A missing magnesium atom (V_Mg) in Na₁₄Mg₂Te₉ (P1̄, no. 2) was studied in ML-r2SCAN+rVV10 with HSE06 band edges (remark: further charges may be stable), where its transition level ε(0/−1) measured from the VBM equals 0.96 eV. Within ML-DD-RSH-CAM, a missing nitrogen atom (V_N) in C₆H₄N₂S₂ (P2₁/c, no. 14) (remark: further charges may be stable) is found to have a transition level ε(0/−1) measured from the VBM of 3.19 eV. Phosphorus on the gallium site (P_Ga) in ordered Ga₀.₇₅In₀.₂₅P (I4̄2m, no. 121) was studied in ML-r2SCAN with HSE06 band edges (remark: further charges may be stable), where its transition level ε(0/−1) measured from the VBM equals 1.86 eV. Within ML-HSE06 hybrid DFT, cadmium on the tellurium site (Cd_Te) in ordered Mg₀.₇₅Cd₀.₂₅Te (P4̄3m, no. 215) (remark: further charges may be stable) is found to have a transition level ε(0/−1) measured from the VBM of 2.46 eV. A lithium dopant on a mercury site (Li_Hg) in SrHgSe₂ (Pmc2₁, no. 26) was studied in ML-r2SCAN+rVV10 with HSE06 band edges (remark: further charges may be stable), where its transition level ε(0/−1) measured from the VBM equals 0.25 eV. Within ML-HSE06 hybrid DFT, an antimony dopant on an oxygen site (Sb_O) in tetragonal LiErO₂ (remark: further charges may be stable; 4f levels left out) is found to have a transition level ε(0/−1) measured from the VBM of 3.53 eV. Within ML-HSE06 hybrid DFT, a nickel dopant on a strontium site (Ni_Sr) in SrCN₂ (R3̄m, no. 166) (remark: further charges may be stable) is found to have a transition level ε(0/−1) measured from the VBM of 2.72 eV. Within ML-DD-RSH-CAM, a nickel dopant on a calcium site (Ni_Ca) in triclinic CaSi₂O₅ (remark: further charges may be stable) is found to have a transition level ε(0/−1) measured from the VBM of 5.89 eV.